According to ML-r2SCAN+rVV10, K2MgI2Br2 [Ama2, orthorhombic] has a hole mass of 2.37 m_e.

According to ML-r2SCAN, amorphous Si0.77Y0.17Ta0.06O1.94 (remark: a learned potential made the glass) has an estimated gap with tail states of 4.47 eV.

According to ML-r2SCAN+rVV10 with HSE06 band edges, the Cu(111)/CdF2(111) interface has an electron barrier of 0.60 eV.

According to ML-r2SCAN+rVV10, the Sn(100)/NaTaO3(001) interface (remark: this method failed a lab check) has a work of separation of 0.53 J/m².

At the ML model of a dielectric-dependent hybrid + SOC level, NaTaO3/Sr0.5Ca0.5Sn0.25Ti0.75O3 on LaGaO3(001) (remark: this method failed a lab check) shows an electron barrier from the first layer into the second of -0.18 eV.

According to an ML model of the study of a defect (r2SCAN, against HSE06's band edges), the P_Ge defect in Ba4Zn4Ge19 [R3c, rhombohedral] (remark: further charges may be stable) has a defect's formation energy in mid-gap, under the growth that favours it of 0.27 eV.

According to ML-r2SCAN, an Y2C/InAs(110) Schottky contact has an interface energy of -1.87 J/m².

At the ML-r2SCAN+rVV10 level, Cs6Ce2NiAg4Te8Se16 [P-1] shows a shear modulus of 10.1 GPa.

According to ML-r2SCAN+rVV10 with HSE06 band edges, I4/mcm Ta2Si(101) on Imma Zn2SnO4(001) [spinel (100)] (remark: this method failed a lab check) has an electron barrier of -0.04 eV.

According to ML-r2SCAN+rVV10 with HSE06 band edges, the palmierite-type Sr3V2O8(01-15)/orthorhombic PbO(100) interface has a valence offset (film less substrate) of -2.01 eV.

At the ML-r2SCAN level, the (10-12) surface plane of BaMg3O4 [P6_3/mmc, hexagonal] shows an ionization energy of 3.51 eV.

At the ML-r2SCAN+rVV10 level, Tl2ZrI2Cl4 [C2/m, monoclinic] shows a hole mass of 1.23 m_e.

At the ML-r2SCAN+rVV10 level, amorphous Ta2O5–TiO2–HfO2–La2O3 (23 mol% Ta2O5, 35.1 mol% TiO2, 29.7 mol% HfO2, 12.2 mol% La2O3) (remark: a learned potential made the glass) shows a formation energy of -3.41 eV/atom.

According to ML-r2SCAN with HSE06 band edges, a V2AlC/AlN(000-1) Schottky contact (remark: this method failed a lab check) has an electron barrier of 1.83 eV.

At the ML-r2SCAN with HSE06 band edges level, VB on β-Ga2O3(-201) (remark: this method failed a lab check) shows an electron barrier of -0.22 eV.

At the ML-r2SCAN level, Y6GaAl5 [Cmmm, orthorhombic] shows a shear modulus of 36.8 GPa.